Estimates for ideal, clean interfaces

ML-predicted r2SCAN+rVV10 predicts that Be(0001) on Ti$_2$N(110) (anti-rutile structure) (remark: this method has passed no lab check, and failed one on pairs that react) has a work of separation of 3.06 J/m².

ML-predicted r2SCAN+rVV10 gives cubic YRh$_2$(100)/hexagonal HfB$_2$(11$\bar{2}$0) a work of separation of 4.4 J/m².